Task: estimate the ML-r2SCAN with HSE06 band edges result for substitutional Mg on the La site (Mg_La) in Ba2LaTaO6 (P2_1/c, monoclinic) (at the defect's most favorable μ limit) (remark: further charges may be stable).
Answer: formation energy with Fermi level in mid gap 0.14 eV

Task: estimate the ML-r2SCAN with HSE06 band edges result for substitutional O on the S site (O_S) in spinel MgCr2S4 (at the defect's most favorable μ limit) (remark: further charges may be stable).
Answer: formation energy with Fermi level in mid gap 1.17 eV

Q: What does ML-r2SCAN with HSE06 band edges give for Pb on Ge's site in SrMnGe (P4/nmm) (in the growth that favours it most) (remark: further charges may be stable)?
A: The formation energy with Fermi level in mid gap is 0.47 eV.

Q: What does an ML model of the study of a defect (r2SCAN, against HSE06's band edges) give for interstitial H in Hf2ON2 (P1) (remark: further charges may be stable)?
A: The defect's formation energy in mid-gap, under the growth that favours it is 0.73 eV.

Task: estimate the ML model of the study of a defect (r2SCAN+rVV10, against HSE06's band edges) result for substitutional N on the Si site (N_Si) in SiTeS (P2_1/c, monoclinic) (remark: further charges may be stable).
Answer: defect's formation energy in mid-gap, under the growth that favours it 3.65 eV

Task: estimate the ML-r2SCAN+rVV10 with HSE06 band edges result for substitutional O on the Se site (O_Se) in CaSe3 (P-42_1m, tetragonal) (at the defect's most favorable μ limit) (remark: further charges may be stable).
Answer: formation energy with Fermi level in mid gap 1.43 eV

Task: estimate the ML-r2SCAN with HSE06 band edges result for substitutional W on the Nb site (W_Nb) in Nb4Ni5Sn5 (I-4, tetragonal) (at the defect's most favorable μ limit) (remark: further charges may be stable).
Answer: formation energy with Fermi level in mid gap 0.29 eV

Task: estimate the ML model of the study of a defect (r2SCAN+rVV10, against HSE06's band edges) result for interstitial V in In3AlAs4 (P-43m) (remark: further charges may be stable).
Answer: defect's formation energy in mid-gap, under the growth that favours it 2.03 eV

Q: What does ML-r2SCAN with HSE06 band edges give for substitutional S on the Cl site (S_Cl) in α-CuAlCl4 (at the defect's most favorable μ limit) (remark: further charges may be stable)?
A: The formation energy with Fermi level in mid gap is 0.97 eV.

Q: What does ML-r2SCAN with HSE06 band edges give for a Zr vacancy (V_Zr) in CaZrAs2O8 (I-4m2, tetragonal) (at the defect's most favorable μ limit) (remark: further charges may be stable)?
A: The formation energy with Fermi level in mid gap is 5.62 eV.

Task: estimate the ML-r2SCAN with HSE06 band edges result for In on S's site in Mg6SeS5 (C2/m) (in the growth that favours it most) (remark: further charges may be stable).
Answer: formation energy with Fermi level in mid gap 2.63 eV

Task: estimate the ML-r2SCAN with HSE06 band edges result for substitutional N on the O site (N_O) in Ca4LaO(BO3)3 (Cm, monoclinic) (at the defect's most favorable μ limit) (remark: further charges may be stable).
Answer: formation energy with Fermi level in mid gap 1.71 eV